The following values are all machine-learning estimates of the named functional's results, rather than calculations or measurements. Some random noise has been added.

With the surrogate r2SCAN functional, the segregation energy per atom (most stable interface position minus a position inside the semiconductor) for an interstitial Au atom at the amorphous Ga2O3/Si3Ge(001) interface (remark: an idealized interface; a learned potential made the glass) works out to about -2.21 eV.
For interstitial Al at the Sc/Ge(111) interface (remark: an idealized interface), the segregation energy expected from surrogate r2SCAN is -3.4 eV.
When a single Na interstitial at the plane of contact between YB12 (relaxed from COD 2310102) and Si(110) (remark: an idealized interface) is treated with surrogate r2SCAN, the segregation energy (best interface site versus semiconductor bulk, negative values favour pile-up) is -0.8 eV.
With surrogate r2SCAN, the interfacial dopant segregation energy for an interface between Mn5Ge3 and SiGe(110) containing substitutional C on the Si site (remark: an idealized interface) is -1.63 eV.
Property: energy of segregation (dopant at the optimal interface site minus dopant in the semiconductor); system: a single Zr interstitial at the interface of ScSi on SiGe(001) (remark: an idealized interface); surrogate r2SCAN value: -2.1 eV.
The surrogate r2SCAN data give the interface segregation energy for La on Si(001) with an extra Fe atom between lattice sites at the interface (remark: an idealized interface) as -2.19 eV.
Surrogate r2SCAN dopant segregation energy for the C_i defect at the junction of Yb (fcc) and Si(110) (remark: an idealized interface): -2.4 eV.
